{"formula": "ZnSiN2(010)/BeO(11-20) interface", "xc": "ML-r2SCAN+rVV10", "remark": "this method failed a lab check", "work of separation [J/m²]": 2.1}
{"formula": "InGa3N4(010) [wurtzite (11-20)]/SrSe(100) interface", "xc": "ML-r2SCAN+rVV10", "remark": "this method failed a lab check", "work of separation [J/m²]": 0.8}
{"formula": "Fm-3m Au(111) on P212121 BaGeO3(001)", "xc": "ML-r2SCAN+rVV10", "remark": "this method failed a lab check", "work of separation [J/m²]": 0.7}
{"formula": "YPd3(111)/BeS(110) interface", "xc": "ML-r2SCAN+rVV10", "remark": "this method failed a lab check", "work of separation [J/m²]": 1.2}
{"formula": "cubic ZnS(100)/MoSe2(0001) interface, lattice match 2", "xc": "ML-r2SCAN+rVV10", "remark": "this method failed a lab check", "work of separation [J/m²]": 0.4}
{"formula": "Pm-3m CsBr(110) on I-42d CuInSe2(101)", "xc": "ML-r2SCAN+rVV10", "remark": "this method failed a lab check", "work of separation [J/m²]": 0.3}
{"formula": "P42/mnm TaO2(100) on Ia-3 Mg3P2(110)", "xc": "ML-r2SCAN+rVV10", "remark": "this method failed a lab check", "work of separation [J/m²]": 1.3}
{"formula": "Pb(111)/SrMg2As2(0001) interface", "xc": "ML-r2SCAN+rVV10", "remark": "this method failed a lab check", "work of separation [J/m²]": 0.7}